Every entry in this file is a machine-learned estimate of what the listed functional would return, not a calculated or measured result. Some random noise has been added.

The surrogate HSE value of the binding energy (energy released on pairing) for neutral pair from neutral constituents for a defect pair of a Pd interstitial and Mo at a substitutional site in diamond cubic silicon is 2.8 eV.
The predicted association energy (energy cost of separating the pair) for neutral pair from neutral constituents for the hydrogen-hafnium pair (Hᵢ–Hfᵢ) in zinc-blende SiGe (ordered alloy), using surrogate HSE, is 1.59 eV.
The binding energy of the complex (energy cost of separating the pair) for neutral pair from neutral constituents that surrogate HSE assigns to a Ru_Ge-Sr_Ge pair in zincblende SiGe (an ordered alloy) is 0.8 eV.
For a system consisting of a dopant-vacancy complex of composition Mg2N2V in Si, the surrogate HSE total binding energy (fully separated minus clustered, neutral charge states throughout) is 7.02 eV.
For reference, the surrogate HSE incremental interstitial binding energy for the vanadium interstitial held at a vacancy with four N on neighbouring lattice sites in diamond-cubic Ge (Fd-3m) (remark: all defects neutral) is 2.3 eV.
What does surrogate HSE give for the binding energy (positive if they attract) (between neutral defects) of a F substitutional complexed with interstitial Ta in germanium? about 2.6 eV.
Within the surrogate HSE approximation, the association energy (positive = bound) for neutral pair from neutral constituents for Zn on Si's site next to interstitial H in zinc-blende SiGe (F-43m, an ordered alloy) takes the value 2.04 eV.
For the vacancy-centred BiTe2V cluster in diamond-cubic Ge, the total binding energy (neutral cluster relative to all its separate neutral parts, positive if bound) expected from surrogate HSE is 6.3 eV.
The surrogate HSE result for the association energy for neutral pair from neutral constituents (energy cost of separating the pair) of Cu on Si's site next to interstitial S in diamond cubic Si (Fd-3m) is about 1.42 eV.
For the Zn_Ge–Ti_Ge pair in Ge, the surrogate HSE E_bind (neutral pair from neutral constituents, energy released on pairing) is about 0.58 eV.
Note on a nearest-neighbor Sb_Ge–B_Ge pair in Ge: association energy for neutral pair from neutral constituents (positive = bound) with surrogate HSE is 0.97 eV.
Density functional theory with surrogate HSE puts the complex binding energy for neutral pair from neutral constituents (positive means attraction) for the complex formed by substitutional Te and interstitial Pd in diamond cubic Si (Fd3̄m) at 0.1 eV.
Here the binding energy (positive if they attract) (between neutral defects) for a complex of Zr at the Ge position and a C interstitial defect in zinc-blende Si₀.₅Ge₀.₅ (an ordered alloy) is given by surrogate HSE as 2.3 eV.
The surrogate HSE pairing energy (positive means attraction) for neutral pair from neutral constituents for Ca on Si's site next to La on Ge's site in zinc-blende SiGe (F-43m, an ordered alloy) is 2.4 eV.
Applied to a Mn–Fe defect pair (Mn_Si–Fe_i) in zinc-blende Si0.5Ge0.5 (F-43m, compositionally ordered alloy), surrogate HSE gives the complex binding energy (neutral defects, > 0 is attractive) as 2.1 eV.
